Surrogate-model predictions

TaSi2(0001)/Ni(100) junction by ML-r2SCAN+rVV10 => ideal work of separation (W_sep) 5.3 J/m²
Ni2In3(10-10)/Fe3Si(111) junction by ML-r2SCAN+rVV10 => ideal work of separation (W_sep) 3.5 J/m²
I4/mcm Ta2Ni(110) on I-42d MgSiAs2(001) by ML-r2SCAN+rVV10 (remark: this method failed a lab check: work of separation) => ideal work of separation (W_sep) 3.3 J/m²
Y4C5(100)/Ir3Si(110) junction by ML-r2SCAN+rVV10 => ideal work of separation (W_sep) 3.2 J/m²
SrZn2P2(0001)/InP(111)B junction by ML-r2SCAN+rVV10 => ideal work of separation (W_sep) 1.2 J/m²
HoHg(110)/cubic CdSe(110) junction by ML-r2SCAN+rVV10 (remark: this method failed a lab check: work of separation) => ideal work of separation (W_sep) 1.5 J/m²
LaZn(100)/Sr3Sn2O7(100) junction by ML-r2SCAN+rVV10 (remark: this method failed a lab check: work of separation) => ideal work of separation (W_sep) 1.3 J/m²
Fd-3m HfMo2(110) on P63/mmc Ti2AlC(0001) by ML-r2SCAN+rVV10 => ideal work of separation (W_sep) 4.1 J/m²